A fitted model's guesses for real and hypothetical materials (not calculations)

| Crystal | Space group | System | Method | Result |
|---|---|---|---|---|
| tetragonal ScV4Mn5 | P4/mmm | - | ML-DFT-r2SCAN | lowest plasma frequency 2.1 eV |
| Sc2GeAs | Cmcm | - | ML-DFT-r2SCAN | Young's modulus 143 GPa |
| PtAlNbO6 | P21212 | (100) surface | ML-DFT-r2SCAN | filled surface states above valence top 0.40 eV |
| tetragonal Ti2IrAg2 | I4/mmm | - | ML-DFT-r2SCAN | density 10 g/cm³ |